Neural-network predictions for real and hypothetical materials

With ML-r²SCAN+rVV10, we obtain for a film of Nb₃Si₂(100) on rhombohedral GeTe(112̄0) (remark: this method failed a lab check) a work of separation (WoS) of 2.53 J/m^2.